Machine-learning estimates for known or invented materials

Sn$_{2}$Ag$_{4}$CuSr$_{6}$S$_{12}$ (P1) / ML-r2SCAN and r2SCAN+rVV10 / static dielectric constant ε$_{0}$ 15.1
AuPtGa$_{4}$In$_{16}$ (R-3m) / ML-r2SCAN / plasma frequency 5.45 eV
UPbRb$_{2}$Te$_{4}$ (P2/m), Pb$_{i}$ center, at the allowed chemical potentials that minimize its formation energy / ML-r2SCAN+rVV10 with HSE06 band edges (remark: further charges may be stable) / defect formation energy E^f for a mid-gap Fermi level 1.41 eV
a-Be$_{2}$Y$_{2}$O$_{5}$ deposited on GaP / ML-r2SCAN with hybrid band edges (remark: a learned potential made the glass; this method failed a lab check) / electron tunneling barrier 1.78 eV